ML-r²SCAN gives triclinic Ag₄Cd₄B₃AlTe₆Se₆ in P1, no. 1 a predicted VBM–CBM gap of 1.31 eV.

ML-r2SCAN+rVV10 predicts that F4̄3m BP(100) with a Fd3̄m CoAl₂O₄(110) overlayer (remark: this method failed a lab check) has a separation work of 1.87 J/m^2.

ML-r²SCAN predicts that Sc3Ru3Ge2Mn in P-62m has a predicted VBM–CBM gap of 0.00 eV.

ML-r2SCAN with HSE06 band edges predicts that a LaPt₅/diamond(110) stack (remark: this method failed a lab check) has a ΦBn of 4.08 eV.

ML-r2SCAN+rVV10 gives a rhombohedral KZr₂O₂N(101̄4) slab in R3m, no. 160 a vacuum work function of 2.27 eV.

ML-r2SCAN+rVV10 predicts that P6₃mc ZnS(0001)A with a Pmn2₁ WTe₂(001) overlayer, coincidence cell 2 (remark: this method failed a lab check) has a separation work of 0.26 J/m^2.

ML-r2SCAN+rVV10 gives tetragonal K₂RbAc₃Br₁₂ in P4̄, no. 81 a CBM effective mass of 0.89 m0.

an ML model of the study of adsorption in HSE06+D4 (starting from r2SCAN+rVV10's structures) gives a monoclinic NiAsTe₄(101) slab in P2/m, no. 10 an adsorption energy of oxygen from HSE06 with the D4 dispersion correction of 1.72 eV.